Estimates from a network trained on simulations:

We ran ML-HSE on the (110) surface plane of NbNiGa (F4̄3m, cubic) (from the bulk band edges) and found that its IP is 4.59 eV.
When Sc₂SnTe (Cmcm, orthorhombic) is calculated with ML-r2SCAN+rVV10, the ΔHf is -1.03 eV/atom.